At the ML-HSE06 + SOC level, In0.625Ga0.375P0.625Sb0.375/Al0.8125In0.1875P grown on AlSb(001) (remark: this method failed a lab check) shows a hole barrier from the first layer into the second of 0.5 eV.